Approximate values from a learned model for possibly hypothetical materials (not first-principles results)

Calculations on a magnesium atom occupying an antimony lattice site in antimony sulfide (space group R-3m) with ML-HSE06 (remark: further charges may be stable) yield a (0/−) acceptor level above the valence band of 0.00 eV.
With ML-DD-RSH-CAM, we obtain for a silicon atom occupying an arsenic lattice site in Ag2Mg2Sr3As4 (space group P-3m1) (remark: further charges may be stable) a (0/−) acceptor level above the valence band of 0.01 eV.